1. bcc Mo, Sb at infinite dilution: ML-r2SCAN ΔH$_{sol}$ (elemental solute reference) 0.73 eV
2. fcc Au, W at infinite dilution: ML-r2SCAN ΔH$_{sol}$ (elemental solute reference) 2.44 eV
3. Sc (Im$\bar{3}$m, no. 229), Mn at infinite dilution: ML-r2SCAN ΔH$_{sol}$ (elemental solute reference) 0.19 eV
4. Ru (P6$_3$/mmc, no. 194), Nb at infinite dilution: ML-r2SCAN ΔH$_{sol}$ (elemental solute reference) -0.55 eV
5. Pt (Fm-3m), dilute Sc solute: ML-r2SCAN ΔH$_{sol}$ (elemental solute reference) -4.37 eV
6. Sb (R$\bar{3}$m, no. 166), Cu at infinite dilution: ML-r2SCAN+rVV10 ΔH$_{sol}$ (elemental solute reference) 1.14 eV
7. Sn (Fd$\bar{3}$m, no. 227), Al at infinite dilution: ML-r2SCAN ΔH$_{sol}$ (elemental solute reference) 0.39 eV
8. Bi-II, Si at infinite dilution: ML-r2SCAN+rVV10 ΔH$_{sol}$ (elemental solute reference) 1.05 eV
9. Ta (Im$\bar{3}$m, no. 229), Ba at infinite dilution: ML-r2SCAN ΔH$_{sol}$ (elemental solute reference) 5.01 eV
10. In (P6/mmm, no. 191), Au at infinite dilution: ML-r2SCAN ΔH$_{sol}$ (elemental solute reference) -0.01 eV